# Values estimated by a neural network for materials that may not exist

RbKCeCl6 (space group P-31c) | ML-HSE06 | estimated E_g: 3.37 eV
Cd3MnTe4 (space group I-42m) | ML-HSE06 | estimated E_g: 1.98 eV
Ag2Nb (space group P-3m1) | ML-HSE06 | estimated E_g: 0.00 eV
OPoSrTl2 (space group P43) | ML-HSE06 | estimated E_g: 1.06 eV
Cl4H4LuN (space group C2/c) | ML-GW (G0W0 from HSE06) | estimated E_g: 8.53 eV
Cs5F2NbO4 (space group Amm2) | ML-HSE06 | estimated E_g: 5.19 eV
ordered Ta0.5Nb0.5O2F (space group Pnma) | ML-GW (G0W0 from r2SCAN) | estimated E_g: 4.85 eV
Br2Mg (space group P6222) | ML-HSE06 | estimated E_g: 5.28 eV
Cs5Li6O22Tm11 (space group C2) | ML-HSE06 (remark: 4f levels left out) | estimated E_g: 4.86 eV
K3Bi3TiS8 (space group R-3m) | ML-HSE06 | estimated E_g: 2.04 eV
Sr3FeP3 (space group P63/m) | ML-HSE06 | estimated E_g: 0.66 eV
TaFeNi5PdO12 (space group P-31c) | ML-HSE06 | estimated E_g: 0.23 eV
Be2Cl3H (space group Cm) | ML-HSE06 | estimated E_g: 7.38 eV
SrC3O8 (space group C2/c) | ML-HSE06 | estimated E_g: 5.60 eV
Cs5Te3 (space group I4/m) | ML-HSE06 | estimated E_g: 1.29 eV
BaH4I2O10·2H2O (space group C2/c) | ML-HSE06 | estimated E_g: 4.27 eV
ordered Cd0.5Hg0.5Si2Ag2P4 (space group I-4) | ML-HSE06 | estimated E_g: 1.44 eV
TlNbSi3O9 (space group I4mm) | ML-HSE06 | estimated E_g: 5.22 eV
ScP2 (space group Immm) | ML-HSE06 | estimated E_g: 0.00 eV
Bi6Hf2Mn3NiO6S12 (space group P1) | ML-HSE06 | estimated E_g: 0.80 eV
Ca2Sb4ScZr (space group P2/m) | ML-HSE06 | estimated E_g: 0.00 eV
F12MoNNb2Sr (space group P1) | ML-HSE06 | estimated E_g: 2.78 eV
C15H14N2 (space group Fdd2) | ML-HSE06 | estimated E_g: 3.78 eV
AlCuGaLiS4 (space group I-4) | ML-HSE06 | estimated E_g: 3.38 eV
Ag2Mg17S18 (space group P-4m2) | ML-HSE06 | estimated E_g: 3.06 eV
Cl24Fe6Pt2Zr (space group C2/m) | ML-HSE06 | estimated E_g: 2.05 eV
Sb2P3Te9 (space group P21/c) | ML-HSE06 | estimated E_g: 1.18 eV
As2Br6Cs5Sb4Tl10 (space group Cmce) | ML-HSE06 | estimated E_g: 0.05 eV
GaSi2Sn2Ge2As (space group C2/c) | ML-HSE06 | estimated E_g: 0.56 eV
STAS (Al3O14Si2Sr3Ta) | an ML model of an optimally tuned hybrid with spin-orbit coupling | estimated E_g: 7.76 eV
C14H10N4 (space group P21/c) | ML-HSE06 | estimated E_g: 3.54 eV
CuAl2VS4 (space group P21) | ML-HSE06 | estimated E_g: 1.76 eV